Surrogate-model predictions for real and hypothetical materials.

We ran ML-r²SCAN+rVV10 on Bi(0001) on top of AlSb(111)B, lattice match 2 (remark: this method failed a lab check) and found that its work of separation (WoS) is 0.5 J/m². We ran ML-hybrid DFT (HSE06) on Br on O's site in Th2Zr6Co2NiO20 [P1] (remark: further charges may be stable) and found that its acceptor ionization energy (−1/0) is 3.3 eV. When PtSi3S8 [R-3m] is calculated with ML-r²SCAN and r²SCAN+rVV10, the ε$_{s}$ is 10. When orthorhombic intermetallic La$_{2}$Ni$_{2}$Ga [Immm] is calculated with ML-DFT (r2SCAN), the unscreened plasma frequency is 3.5 eV.